| Compound | Space group | Functional | Resistivity times mean free path along worst axis [×10⁻¹⁶ Ω m²] |
|---|---|---|---|
| BaCo2Si | P6_3/mmc | ML-r2SCAN | 164 |
| Sc3MgCu4 | R-3m | ML-r2SCAN | 13 |
| CuGe24Ir4Pt3 | R-3 | ML-r2SCAN+rVV10 | 42 |
| Ca3Zn2BiPdAu2 | Imma | ML-r2SCAN | 41 |
| FeGaAl | Pbcm | ML-r2SCAN | 148 |
| La2ZnAs4 | I-4m2 | ML-r2SCAN | 271 |
| VFe5Rh6 | I-4m2 | ML-r2SCAN | 18 |
| Cu3AgAu4 | Pmma | ML-r2SCAN | 11 |
| Zn6CuAl5 | Cmmm | ML-r2SCAN | 8 |
| MgIn2 | I4_1/amd | ML-r2SCAN | 11 |
| TaTiCo4Rh2 | P1 | ML-r2SCAN | 25 |
| Mg12Ga4PdRh | P4_2/mcm | ML-r2SCAN | 21 |
| Y5CuNi4 | P4/mmm | ML-r2SCAN | 12 |
| YIr2Zn2 | I4/mmm | ML-r2SCAN | 19 |
| Zr3Mg2Zn | P4/mmm | ML-r2SCAN | 45 |
| Ta3Dy2Rh | P4/mmm | ML-r2SCAN | 32 |
| In15SnBi4 | P4/mmm | ML-r2SCAN+rVV10 | 13 |
| AsBi | P-3m1 | ML-r2SCAN+rVV10 | 170 |
| Sr2PtAuIn4 | Amm2 | ML-r2SCAN | 24 |
| Zr4Ta3 | P6/mmm | ML-r2SCAN | 14 |
| PuOs3B2 | I4mm | ML-r2SCAN | 28 |
| Pt3RhAu2Ga3 | P-62m | ML-r2SCAN | 18 |
| AcCoGe3Pd3Au | C2/m | ML-r2SCAN | 31 |
| α-NbPt3 | - | ML-r2SCAN | 27 |
| Cu3Si2 | Cmcm | ML-r2SCAN | 18 |
| Ba12Cr4N3F6 | P63mc | ML-r2SCAN | 266 |
| Ba2Cu3As4 | P-4m2 | ML-r2SCAN | 58 |
| SrNi2Ga9 | P6/mmm | ML-r2SCAN | 17 |
| Co5AlIr6 | Immm | ML-r2SCAN | 16 |
| La5Mg4Ir3 | Pnnm | ML-r2SCAN | 45 |
| Ce2ZrN3 | P-3m1 | ML-r2SCAN | 21 |
| ScThAs2 | I4_1/amd | ML-r2SCAN | 20 |